Learned estimates of DFT results for possibly hypothetical materials:

| Formula | Symmetry | Case | Method | Ionization potential [eV] |
|---|---|---|---|---|
| Mg3PN | P21/m | (001) surface, from the bulk band edges | ML-r2SCAN | 3.91 |
| PdTeO3 | P21/m | (100) surface, from the bulk band edges | ML-r2SCAN+rVV10 | 4.76 |
| ZrNbO4 | I41/a | (001) surface, from the bulk band edges | ML-HSE06 | 5.29 |
| ordered Zn0.8Mg0.2S (001) surface | No. 119 | from the bulk band edges | ML-r2SCAN | 6.06 |